Surrogate-model predictions

We ran ML-predicted HSE06 on a single C atom replacing F in the first coordination shell of Mg occupying one Ca site in CaF2 in Fm-3m (remark: shallow levels aren't counted) and found that its ε(0/-1) above the valence band maximum is 5.28 eV.